Crystal, Symmetry, Theory, Hole mass [m_e]
triclinic Be4Zn3Cd3Se2S8, #2, ML-DFT-r2SCAN, 0.99
monoclinic Ca3Cd4SnTe8, #7, ML-r²SCAN+rVV10, 0.93
trigonal Rb2PdF6, #164, ML-DFT-r2SCAN, 10.6
monoclinic Na3Cu3O4, #12, ML-r²SCAN+U, 3.23